A machine-learned model estimated all of the following values to approximate the stated functional; they are not calculations or measurements. Some random noise has been added.

The ML-r2SCAN result for the best-site segregation energy of a substitutional Al atom placed at the amorphous ZrO1.71N0.19-on-SiGe3(001) interface (remark: an idealized interface; a learned potential made the glass) is about -0.45 eV.
Based on ML-HSE06, the binding energy (drop in energy from two distant neutral defects to one neutral pair) for Pt at an interstitial site paired with Pt occupying one Si site at nearest-neighbour distance in Si (Fd-3m) is estimated at 2.0 eV.
For the neutral-state binding energy for a single vanadium interstitial in the first coordination shell of Cl at an interstitial site in CdTe, the ML-HSE06 value is about 2.1 eV.
Next is a pair of adjacent defects in bulk 2H-WSe2 comprising the C_Se substitutional defect and the F_Se substitutional defect, where ML-HSE06 puts the pair binding energy (energy of the isolated neutral defects minus that of the neutral pair) at 0.3 eV.
In the ML-HSE06 description of the nearest-neighbour configuration of the Cr_i defect and the B_Si substitutional defect in SiO2 (P3221) (remark: all defects neutral), the pairwise binding energy is 6.7 eV.
Estimated segregation energy per atom (most stable interface position minus a position inside the semiconductor) for interstitial S in the interfacial region of YTe/Si(111) (remark: an idealized interface) (ML-r2SCAN): -5.1 eV.
System: the 1NN complex of the Al interstitial with Zn on the Ce sublattice in fluorite CeO2; functional: ML-HSE06; pair binding energy (neutral charge states, negative if unbound): 5.35 eV.
Density functional theory with ML-r2SCAN puts the segregation energy (dopant energy at the best interface site minus that inside the semiconductor) for one Te atom in place of a host Si atom where amorphous Nb2O5 meets Si(001) (remark: an idealized interface; a learned potential made the glass) at -1.01 eV.
As for Sn at a site normally held by Ge with the Ca-on-Ge substitution as its nearest neighbour in Ge (Fd-3m), the binding energy (separated minus paired, all defects neutral) with ML-HSE06 comes out at about 0.6 eV.
Within ML-r2SCAN, the segregation energy per atom (most stable interface position minus a position inside the semiconductor) for one Pt atom in an interstitial position at the junction of amorphous Al2Mg2O5 and Si(001) (remark: an idealized interface; a learned potential made the glass) comes to about -1.3 eV.
